Predictions of a model fitted to DFT for materials that may not exist (not simulated directly).

Compound & Symmetry & Functional & Result \\
\hline
AgYGeTe4 & I-4 & ML-r2SCAN+rVV10 shifted to the HSE06 gap & birefringence at long wavelengths 0.084 \\
In3 K3 O16 V4 & C2 & ML-r2SCAN & bulk over shear modulus 1.97 \\